Surrogate-model predictions

Formula; Functional; Work of separation [J/m²]
NbTe4(111) covered by FePd(101); estimated r²SCAN+rVV10; 1.7
NiB(111) covered by ZrN(100); estimated r²SCAN+rVV10; 2.55